{"formula": "Ag5H16C5O5", "sg": "P-1, triclinic", "xc": "ML-r2SCAN", "electron polaron stabilization energy [meV]": 97}
{"formula": "Cd5(CoO3)3Cl", "sg": "Cm, monoclinic", "xc": "ML-r2SCAN", "electron polaron stabilization energy [meV]": 67}
{"formula": "CaCo4O5", "sg": "Cm, monoclinic", "xc": "ML-r2SCAN", "electron polaron stabilization energy [meV]": 120}
{"formula": "Cd2(SO4)(OH)2", "sg": "C2/c", "xc": "ML-r2SCAN", "electron polaron stabilization energy [meV]": 126}
{"formula": "GeSn7O16", "sg": "Immm", "xc": "ML-r2SCAN", "electron polaron stabilization energy [meV]": 78}
{"formula": "Cd3MgS4", "sg": "I-42m, tetragonal", "xc": "ML-r2SCAN", "electron polaron stabilization energy [meV]": 26}
{"formula": "B2CTe", "sg": "I-42d, tetragonal", "xc": "ML-r2SCAN", "electron polaron stabilization energy [meV]": 8}
{"formula": "AgPdGaO4", "sg": "Imma, orthorhombic", "xc": "ML-r2SCAN", "electron polaron stabilization energy [meV]": 21}
{"formula": "Bi2SnO4", "sg": "R-3m, rhombohedral", "xc": "ML-r²SCAN+rVV10 and r²SCAN", "electron polaron stabilization energy [meV]": 80}
{"formula": "YHo3O6", "sg": "P21/m", "xc": "ML-r2SCAN", "electron polaron stabilization energy [meV]": 177}
{"formula": "Mg7Zn2Si2Se10S2", "sg": "C2/m", "xc": "ML-r2SCAN", "electron polaron stabilization energy [meV]": 42}
{"formula": "KVCrS2O", "sg": "P-1", "xc": "ML-r2SCAN", "electron polaron stabilization energy [meV]": 74}
{"formula": "CaCd4O5", "sg": "I4/m, tetragonal", "xc": "ML-r2SCAN", "electron polaron stabilization energy [meV]": 58}
{"formula": "Cs2Mg3S4", "sg": "Ibam", "xc": "ML-r²SCAN+rVV10 and r²SCAN", "electron polaron stabilization energy [meV]": 53}
{"formula": "CsLa(TeO4)2", "sg": "C2/m", "xc": "ML-r2SCAN", "electron polaron stabilization energy [meV]": 154}
{"formula": "KTbP4O12", "sg": "P21, monoclinic", "xc": "ML-r2SCAN", "electron polaron stabilization energy [meV]": 173}